Surrogate-model predictions for possibly hypothetical materials (not calculations):

amorphous scandium hafnium lead oxide (Hf/(Sc+Hf+Pb) = 0.2, Pb/(Sc+Hf+Pb) = 0.15); ML-r2SCAN meta-GGA (remark: a learned potential made the glass); dielectric constant κ (static) 21.4
crystalline Ti3VN4 on amorphous HfO2; ML-r2SCAN meta-GGA (remark: a learned potential made the glass; this method failed a lab check); metal gate effective work function 3.80 eV
ErSb on GaP(001); ML-r2SCAN with HSE06 band edges (remark: this method failed a lab check; 4f levels left out); φBn 1.06 eV
amorphous boron zirconium silicon oxide (Zr/(B+Zr+Si) = 0.18, Si/(B+Zr+Si) = 0.17); ML-r2SCAN meta-GGA (remark: a learned potential made the glass); dielectric constant κ (static) 5.78
Co16BP15(001) surface in Cm, no. 8; ML-r2SCAN+rVV10; work function 5.23 eV
CrB/GaP(110) stack; ML-r2SCAN meta-GGA; γ_int 2.02 J m-2
Ba2Zr4GaGe2O15 in P2_1, no. 4; ML-r2SCAN meta-GGA; heat of formation -3.02 eV atom⁻¹
Sr3Mg9SiO14 in R-3m, no. 166; ML-r2SCAN meta-GGA (remark: without LO-TO splitting); highest Γ-point phonon frequency 787 cm^-1
ML SnS supported on RhTe2; ML-r2SCAN+rVV10 with HSE06 band edges (remark: this method failed a lab check); φBn 1.53 eV
SrBi2As2O9 in Cmc2_1, no. 36, substitutional carbon on the arsenic site (CAs); ML-r2SCAN with HSE06 band edges (remark: further charges may be stable); (0/-) defect level above the top of the valence band 1.14 eV
In2Sn3MoO9 in P-42m, no. 111; ML-r2SCAN+D4; ε(0) 25.2
PdTeS in C2/m, no. 12; ML-r2SCAN meta-GGA; predicted band gap Eg 0.00 eV
ZnFeGaSe4(100) surface in I-4, no. 82, from the bulk band edges; ML-HSE06 hybrid DFT; E_vac − E_VBM 6.88 eV
cubic LiF(100)/cubic RuSi(110) heterojunction; ML-r2SCAN+rVV10 with HSE06 band edges; valence band offset (LiF relative to RuSi) -5.39 eV
IrTe2 on α-Ga2O3(0001); ML-r2SCAN with HSE06 band edges (remark: this method failed a lab check); φBn 2.45 eV
Pd4SnP in Pnma, no. 62; ML-DFT (PBEsol); incompressibility 161 GPa
SiGe (Ge content 90.625%)/SiSn (Sn content 6.25%) heterojunction, strained to Si0.5Ge0.5 (001); ML-HSE06 + spin-orbit coupling (remark: this method failed a lab check); valence band offset (Si0.09375Ge0.90625 relative to Si0.9375Sn0.0625) 0.62 eV
NaAgS2 in R-3m, no. 166; ML-r2SCAN meta-GGA (remark: without LO-TO splitting); highest Γ-point phonon frequency 330 cm^-1
Al3SiTe2 in R3m, no. 160, tellurium interstitial migration, path: the easiest; ML-r2SCAN+rVV10 on a learned potential's paths; Em 0.50 eV
GeSe2 in P-3m1, (0001) surface; ML-r2SCAN+rVV10; work function 5.75 eV
SrSnSi in P2_1/c, no. 14; ML-r2SCAN meta-GGA; rigidity modulus 24.8 GPa
K2LaBiO4 in P2/m, (10-1) surface; ML-r2SCAN meta-GGA; surface energy per unit area 0.36 J m-2
GaAsSb (Sb content 18.75%)/MgSe heterojunction, strained to GaAs (001); ML-HSE06 + spin-orbit coupling (remark: this method failed a lab check); conduction band offset (MgSe relative to GaAs0.8125Sb0.1875) 0.38 eV
Ca7ZnPt2O12 in Cm, no. 8, T = 300 K; ML-r2SCAN meta-GGA; lattice thermal conductivity κ_pure of isotopically pure material 2.15 W/(m K)